Surrogate-model predictions

crystal  space group  system  theory  result
cubic Y2O3  -  Cl on O's site next to Lu on Y's site  ML-estimated HSE06  pair binding energy (Cl_O(-1) + Lu_Y(0) → Cl_O–Lu_Y(-1)) 0.36 eV
beta-Ga2O3  C2/m  nearest-neighbor pair of a chromium interstitial and substitutional zinc on the gallium sublattice  surrogate HSE06  reaction energy gain for Zn_Ga(-1) + Cr_i(+3) → Zn_Ga–Cr_i(+2) 1.73 eV